{"compound": "LaHP2O7·3H2O", "space_group": "Aea2", "system": "P_i center, in the growth regime where the defect forms most readily", "method": "ML-r²SCAN+rVV10 with HSE06 band edges", "remark": "further charges may be stable", "E_f(q = +1, EF = E_VBM) [eV]": 1.3}